| formula | symmetry | theory | result |
|---|---|---|---|
| triclinic ScIn$_3$O$_6$ | No. 2 | ML-r2SCAN | hole effective mass m$_h$* 4.0 m0 |
| Ba4Ni3Ge2S7O16 | P-1 | ML-r2SCAN+U | hole effective mass m$_h$* 8.7 m0 |
| TiCdAl2As4 | I-4 | ML-r2SCAN | hole effective mass m$_h$* 0.88 m0 |
| tetragonal MoPtO$_4$ | No. 85 | ML-r2SCAN+U | hole effective mass m$_h$* 2.27 m0 |
| trigonal SiSnSBr$_2$O$_4$ | No. 152 | ML-r2SCAN+rVV10 | hole effective mass m$_h$* 1.76 m0 |
| monoclinic C$_6$H$_2$O$_2$Cl$_4$ | No. 15 | ML-r2SCAN+rVV10 | hole effective mass m$_h$* 4.5 m0 |
| monoclinic Pd$_2$NiF$_8$ | No. 12 | ML-r2SCAN+U | hole effective mass m$_h$* 4.7 m0 |
| MgSO4 | Cmcm | ML-r2SCAN, averaged at 300 K, over all directions | direction-averaged hole mass 2.59 m0 |
| monoclinic PdCoSr$_2$O$_4$ | No. 10 | ML-r2SCAN+U | hole effective mass m$_h$* 1.40 m0 |
| MnUCl6 | P-31m | ML-r2SCAN+U+rVV10 | hole effective mass m$_h$* 15.4 m0 |
| monoclinic CsGeAgO$_2$ | No. 8 | ML-r2SCAN+rVV10 | hole effective mass m$_h$* 1.03 m0 |
| triclinic Cr$_2$MoO$_{12}$Se$_3$ | No. 2 | ML-r2SCAN+rVV10, averaged at 300 K | direction-averaged hole mass 6.8 m0 |
| NaCsO | C2/m | ML-r2SCAN | hole effective mass m$_h$* 5.4 m0 |
| trigonal MgGeS$_2$ | No. 156 | ML-r2SCAN | hole effective mass m$_h$* 0.85 m0 |
| trigonal LaPbRbCl$_6$ | No. 163 | ML-r2SCAN+rVV10 | hole effective mass m$_h$* 16.0 m0 |
| orthorhombic ZnCdSSe | No. 24 | ML-r2SCAN+rVV10 | hole effective mass m$_h$* 0.75 m0 |
| orthorhombic BaCd$_2$Br$_6$·8H$_2$O | No. 18 | ML-r2SCAN+rVV10 | hole effective mass m$_h$* 4.7 m0 |
| trigonal B$_2$Se$_3$ | No. 164 | ML-r2SCAN | hole effective mass m$_h$* 0.63 m0 |
| triclinic UCuGeOsCl$_{12}$ | No. 2 | ML-r2SCAN+rVV10 | hole effective mass m$_h$* 6.9 m0 |
| BiGdWO6 | P-31c | ML-r2SCAN | hole effective mass m$_h$* 0.57 m0 |
| Ra3SrSe4 | Cmmm | ML-r2SCAN+rVV10 | hole effective mass m$_h$* 0.88 m0 |
| rhombohedral NpHICl | No. 160 | ML-r2SCAN+rVV10 | hole effective mass m$_h$* 20.1 m0 |
| CsLaCdSe3 | Cmcm | ML-r2SCAN+rVV10 | hole effective mass m$_h$* 1.29 m0 |
| hexagonal Cr$_3$NaSe$_3$ | No. 176 | ML-r2SCAN | hole effective mass m$_h$* 6.4 m0 |
| triclinic LiC$_6$OF$_5$ | No. 2 | ML-r2SCAN+rVV10 | hole effective mass m$_h$* 6.1 m0 |
| monoclinic AlGaBN$_3$ | No. 4 | ML-r2SCAN | hole effective mass m$_h$* 1.51 m0 |
| MnC12O6H8Cl2 | P-1 | ML-r2SCAN+rVV10 | hole effective mass m$_h$* 17.8 m0 |
| orthorhombic C$_3$H$_7$IO$_4$ | No. 33 | ML-r2SCAN+rVV10 | hole effective mass m$_h$* 6.0 m0 |
| CaAl3O(VO4)3 | P21/m | ML-r2SCAN+U | hole effective mass m$_h$* 6.5 m0 |
| tetragonal Rb$_2$GeCl$_4$ | No. 139 | ML-r2SCAN+rVV10 | hole effective mass m$_h$* 0.201 m0 |
| CuMgF5 | C2/c | ML-r2SCAN | hole effective mass m$_h$* 7.0 m0 |
| monoclinic Sn$_8$PdSr$_{15}$O$_{32}$ | No. 6 | ML-r2SCAN | hole effective mass m$_h$* 7.7 m0 |